| formula | symmetry | case | functional | ionization potential [eV] |
|---|---|---|---|---|
| orthorhombic VOHS | Pnma | (100) facet, from the bulk band edges | ML-HSE06 hybrid DFT | 5.68 |
| orthorhombic SnBeCs₂Te₄ | Fddd | (010) facet, from the bulk band edges | ML-HSE06 hybrid DFT | 4.67 |
| cubic CrFeF₆ | Fm3̄m | (111) facet, from the bulk band edges | ML-HSE06 hybrid DFT | 10.36 |
| rhombohedral Ge₃As₂Se₆ | R3̄m | (0001) facet, from the bulk band edges | ML-HSE06 hybrid DFT | 4.86 |
| monoclinic BiCsSiS₄ | P2₁/c | (010) facet, from the bulk band edges | ML-r²SCAN+rVV10 | 5.82 |
| rhombohedral SrReC₂O₆ | R3̄ | (0001) facet, from the bulk band edges | ML-HSE06 hybrid DFT | 4.09 |
| orthorhombic HgAg₂GeS₄ | Pmn2₁ | (110) facet, from the bulk band edges | ML-r2SCAN meta-GGA | 5.54 |
| Ca7Mg7Sb2S7O10 | P63mc | (11-20) surface, from the bulk band edges | ML-r2SCAN meta-GGA | 4.18 |
| Fe2Si2O7 | P4/nmm | (001) surface, from the bulk band edges | ML-r2SCAN meta-GGA | 7.99 |
| ZnSr2Se3 | Immm | (103) surface, from the bulk band edges | ML-r²SCAN+U | 4.64 |
| trigonal SbSiAs₄Te₃ | P3̄ | (123̄1) facet, from the bulk band edges | ML-HSE06 hybrid DFT | 5.01 |
| tetragonal Zn₂S₅ | I4/m | (110) facet, from the bulk band edges | ML-r²SCAN+rVV10 | 5.66 |